# Estimates from a network trained on simulations

amorphous Ge44Te56 / an ML model of a learned potential / density: 5.47 g/cc
cesium perchlorate (space group F-43m) / ML-DFT-r2SCAN / effective mass of holes: 8.9 m0
P4/mmm BaNb7O9(001) on P63/mmc YCuO2(10-10) / ML-r2SCAN+rVV10 (remark: this method failed a lab check) / work of interfacial separation: 0.98 J/m2
O6SbSr2Y (space group P21/c) / ML-r2SCAN+U / shear elastic modulus: 78 GPa
La4YON4 (space group C2/m) / ML-DFT-PBEsol / shear elastic modulus: 78 GPa
ClCuIn2S3 (space group R-3m) / ML-DFT-r2SCAN / effective mass of holes: 2.05 m0
crystalline AgZrN2/amorphous Al2O3 stack, with 7 interfacial O atoms per nm² / ML-DFT-r2SCAN (remark: a learned potential made the glass; this method failed a lab check) / metal gate effective work function: 5.28 eV
R-3m CdCN2(01-12) on P42/mnm SnO2(100) / ML-r2SCAN+rVV10 with HSE06 band edges / Ev(CdCN2) - Ev(SnO2): 2.14 eV
Ta2O5 (space group Pmmn) / ML-TASK / predicted bandgap energy: 3.53 eV
AlGaN2 (10-10) with a CrSi overlayer / ML-DFT-r2SCAN / interface energy: 2.31 J/m2
Ba0.5Sr0.5Sn0.25Ge0.75O3/Sr0.5Pb0.5TiO3 heterostructure grown on KTa0.75Nb0.25O3(001) / an ML model of a dielectric-dependent hybrid + spin-orbit coupling (remark: this method failed a lab check) / Ec(Sr0.5Pb0.5TiO3) - Ec(Ba0.5Sr0.5Sn0.25Ge0.75O3): 1.54 eV
In0.5Ga0.5P/ZnSe on GaAs(110) / ML-HSE06 + spin-orbit coupling (remark: this method failed a lab check) / Ec(ZnSe) - Ec(In0.5Ga0.5P): -0.08 eV
Ge2Nb2Ni4ScY2 (space group Immm) / ML-DFT-r2SCAN / predicted bandgap energy: 0.00 eV
Al4Cu3Ge2Pt8Sn2 (space group P1), (001) face / an ML model of the study of adsorption in HSE06 (starting from r2SCAN's structures) / hydrogen adsorption energy calculated with the HSE06 hybrid functional: -0.29 eV
Pr2NBr3 (space group Ibam) / ML-DFT-HSE06 (remark: 4f levels left out) / predicted bandgap energy: 4.13 eV
Ba3H12U (space group Fm-3c) / ML-DFT-r2SCAN / predicted bandgap energy: 1.15 eV
MnP2 (space group Pna21) / ML-DFT-r2SCAN / r2SCAN-BTE orientationally averaged lattice thermal conductivity at 300 K in the isotopically pure limit: 28.1 W/mK
BCaO4Y (space group Pnma) / ML-DFT-r2SCAN / r2SCAN-BTE orientationally averaged lattice thermal conductivity at 300 K in the isotopically pure limit: 4.6 W/mK
BaZrO3/K0.5Na0.5Ta0.75Nb0.25O3 heterostructure grown on KNbO3(001) / an ML model of a dielectric-dependent hybrid + spin-orbit coupling (remark: this method failed a lab check) / Ev(BaZrO3) - Ev(K0.5Na0.5Ta0.75Nb0.25O3): -0.18 eV
AuBa2Ge4IrPd2 (space group P3m1) / ML-DFT-r2SCAN / bulk resistivity at room temperature: 36.3 μΩ cm
Ra2Se4Si (space group P21/m), (10-1) face, from the bulk band edges / ML-DFT-HSE06 / ionisation energy: 4.68 eV
Be5Au on GaN(000-1) / ML-DFT-r2SCAN / interface energy: -0.53 J/m2
CaF4Sn (space group P4/mmm) / ML-DFT-r2SCAN / high-frequency dielectric constant ε∞ (r2SCAN): 2.93
K2UZrO6 (space group Fm-3m) / ML-DFT-r2SCAN / predicted bandgap energy: 2.29 eV